Note: every value here is a machine-learned estimate of the named method's result; none was calculated or measured. Some random noise has been added.

Evaluating the interface segregation energy for N at an interstitial site where TiGe<sub>2</sub> (C54) meets Si(111) (remark: an idealized interface) with estimated r2SCAN meta-GGA gives -1.9 eV.
For the Bi(0001)-on-Ti-terminated TiB<sub>2</sub>(0001) interface carrying B at a dose of 1.3e15 cm^-2 (remark: this method has passed no lab check, and failed one on pairs that react), we find the estimated r2SCAN+rVV10 relaxed film-substrate work of separation to be about 1.7 J/m^2.
For the pair binding energy (> 0 is attractive) for neutral defects of a H interstitial defect next to Ag on a lattice site in α-Ge, estimated HSE06 hybrid DFT yields 0.99 eV.
Based on estimated HSE06 hybrid DFT, the complex binding energy (sum of the two neutral formation energies minus that of the neutral pair) for an extra Sc atom on the monolayer in the first coordination shell of an extra Na atom on the monolayer in monolayer MoTe<sub>2</sub> is estimated at 1.36 eV.
